ML-r2SCAN+rVV10 predicts that HfZr2Au4Sn4 in Pm has a bulk modulus K of 112 GPa.
ML-r2SCAN predicts that Cu₄Mn₅ in #191 has a bulk modulus K of 106 GPa.
ML-r2SCAN gives Al₃Ca₇N₂ in #65 a bulk modulus K of 49.4 GPa.
ML-r2SCAN gives Ga₃In₃Hf₈ in #191 a bulk modulus K of 118 GPa.
ML-PBEsol gives ZrMgN₂ in #141 a bulk modulus K of 197 GPa.
ML-r2SCAN predicts that ScYC in #2 has a bulk modulus K of 73 GPa.
ML-PBEsol gives Os₂Mo₂H₃ in #55 a bulk modulus K of 317 GPa.
ML-r2SCAN+U gives Fe₂V₃Mg₃Rb₃O₁₄ in #74 a bulk modulus K of 92 GPa.
ML-r2SCAN gives Ga₂NiEr in #63 a bulk modulus K of 109 GPa.
ML-r2SCAN predicts that NiCoNbTiSi₂ in #31 has a bulk modulus K of 202 GPa.
ML-r2SCAN+rVV10 gives MoSF₄ in #14 a bulk modulus K of 16.2 GPa.
ML-r2SCAN gives Pt₂In₂Zn₃Hf₄ in #166 a bulk modulus K of 124 GPa.
ML-r2SCAN gives Sc2Zr3N4 in P-3m1 a bulk modulus K of 194 GPa.
ML-r2SCAN predicts that Mn₂YGeC in #63 has a bulk modulus K of 106 GPa.
ML-r2SCAN gives RuPd₄Ni₂Cu₃Y₆ in #65 a bulk modulus K of 105 GPa.
ML-r2SCAN+rVV10 predicts that Zn₂IrSb in #164 has a bulk modulus K of 114 GPa.
ML-r2SCAN+U predicts that Fe₂Ge₃AsP₆O₂₄ in #1 has a bulk modulus K of 115 GPa.
ML-r2SCAN gives Ba2PtZn7 in I4/m a bulk modulus K of 51.4 GPa.
ML-r2SCAN+U gives MnCr3In3RhO12 in P63mc a bulk modulus K of 199 GPa.
ML-PBEsol gives Ge₄TaSn₄N₃ in #164 a bulk modulus K of 69 GPa.
ML-r2SCAN predicts that Al₅Y₄Eu₆O₂₀ in #107 has a bulk modulus K of 165 GPa.
ML-r2SCAN predicts that Cu₂Sc₃SrGe in #132 has a bulk modulus K of 62 GPa.
ML-r2SCAN+D4 gives SiV₆O₁₇ in #12 a bulk modulus K of 67 GPa.
ML-r2SCAN predicts that CrMgP₂O₇ in #14 has a bulk modulus K of 95 GPa.